# Properties predicted by machine learning for materials that may not exist (not first-principles results)

At the ML-r2SCAN+U level, Sr3AlCoO6 (01-12) (space group R-3c) shows an estimated energy gap at the surface of 1.3 eV.
At the ML-r2SCAN+U level, Ca2TeWO6 (100) (space group P2_1/c) shows an estimated energy gap at the surface of 1.6 eV.
At the ML-r2SCAN+U level, the (110) surface of platinum(II) sulfate (PtSO4) (space group C2/c) shows an estimated energy gap at the surface of 1.4 eV.
At the ML-r2SCAN+U level, GeCoTeO6 (001) (space group C2) shows an estimated energy gap at the surface of 1.9 eV.
At the ML-r2SCAN+rVV10 level, Ge3As2Se6 (0001) (space group R-3m) shows an estimated energy gap at the surface of 0.4 eV.
According to ML-r²SCAN, Ca2AgSbO6 (10-1) (space group P2_1/m) has an estimated energy gap at the surface of 0.5 eV.
At the ML-r2SCAN+rVV10 level, KGeSb (21-30) (space group P6_3mc) shows an estimated energy gap at the surface of 0.2 eV.
According to ML-r2SCAN+rVV10, the (10-12) surface of LaSiO3F (space group P-62c) has an estimated energy gap at the surface of 4.1 eV.
At the ML-r²SCAN level, Na2Bi2PdPtO7 (100) (space group P-1) shows an estimated energy gap at the surface of 0.7 eV.
At the ML-r²SCAN level, monoclinic monocalcium gallate (001) shows an estimated energy gap at the surface of 2.9 eV.
According to ML-r²SCAN, the (110) surface of Na2SrCaNiF10 (space group P4/mmm) has an estimated energy gap at the surface of 1.5 eV.
At the ML-r2SCAN+U level, the (111) surface of Li2FeF4 (space group P42/mnm) shows an estimated energy gap at the surface of 2.9 eV.
At the ML-r²SCAN level, the (10-1) surface of lanthanum hydroxide oxide (LaO(OH)) (space group P2_1/m) shows an estimated energy gap at the surface of 4.2 eV.
At the ML-r²SCAN level, Nb3O7Cl (001) (space group Pnma) shows an estimated energy gap at the surface of 2.3 eV.
According to ML-r2SCAN+rVV10, the (11-21) surface of CaMg2Sb2 (space group P-3m1) has an estimated energy gap at the surface of 1.2 eV.
At the ML-r2SCAN+rVV10 level, Mg2HgTe2Se (100) (space group Cmc2_1) shows an estimated energy gap at the surface of 1.7 eV.